Surrogate-model predictions

At the estimated r2SCAN level, Si-site Sr with an adjacent Si vacancy, q = +2 in SiC (4H) shows an activation energy for migration of 5.02 eV.